To the reader: each result here is what a machine-learned model estimates the named functional would give, not a calculation or measurement. Some random noise has been added.

Here the relaxed work of adhesion for indium(101) deposited over manganese impurities at 9.6e14 cm⁻² on scandium diboride (10$\bar{1}$1) (aluminium diboride type) (remark: not checked against measurements) is given by ML-r²SCAN as about 2.8 J/m².
Method: ML-r²SCAN; property: interface segregation energy (lowest-energy interface site minus semiconductor bulk site); structure: scandium at an interstitial site where copper meets silicon(001) (remark: an idealized interface); value: -2.5 eV.
For reference, the ML-HSE06 complex binding energy for neutral defects (positive if bound) for a substitutional Se impurity at the O site paired with the Zr interstitial (Se_O–Zr_i) in monoclinic ZnGaInO4 (P2/m, modeled as an ordered alloy) is -0.2 eV.
ML-HSE06 binding energy (isolated defects minus complex) for neutral pair from neutral constituents for the silicon-antimony pair (Si_Ge–Sb_Ge) in Ge: 0.37 eV.
Going by ML-r²SCAN, the interfacial segregation energy for the P_Si substitutional defect at an interface site in the gadolinium/SiGe(110) stack (remark: an idealized interface) should be -1.4 eV.
